- Hf2Au6Zn intermetallic [C2/m]: ML-r²SCAN spectral width of the indefinite-permittivity range 0.000 eV
- As1 Mn2 N1 Ti1 [Cmcm]: ML-r²SCAN spectral width of the indefinite-permittivity range 0.000 eV
- Sc3Mg intermetallic [Immm]: ML-r²SCAN spectral width of the indefinite-permittivity range 0.000 eV
- WNiRh6 intermetallic [I4/mmm]: ML-r²SCAN spectral width of the indefinite-permittivity range 0.000 eV
- Ga3 O2 Sb1 [Cmmm]: ML-r²SCAN spectral width of the indefinite-permittivity range 0.593 eV
- Ir2GeAs [Pmc21]: ML-r²SCAN spectral width of the indefinite-permittivity range 0.135 eV
- calcium iridium gold silicide (Ca2Ir3AuSi4) [P-4m2]: ML-r²SCAN spectral width of the indefinite-permittivity range 0.000 eV
- MgNi2Ga intermetallic [P4/mmm]: ML-r²SCAN spectral width of the indefinite-permittivity range 0.000 eV
- aluminum gallium germanide (Al2GaGe2) [P4/mbm]: ML-r²SCAN spectral width of the indefinite-permittivity range 0.000 eV
- YIr2GaSn intermetallic [P4/nmm]: ML-r²SCAN spectral width of the indefinite-permittivity range 0.000 eV
- CuCdS2 [P-4m2]: ML-r²SCAN spectral width of the indefinite-permittivity range 0.000 eV
- MgAg6In intermetallic [P4/mmm]: ML-r²SCAN spectral width of the indefinite-permittivity range 0.000 eV